Neural-network predictions:

Calculations on Sc5Pt4Ge6 (space group Immm) with ML-r2SCAN meta-GGA yield an absorptive part ε2 of the interband dielectric function averaged from 800 to 2500 nm of 21.4.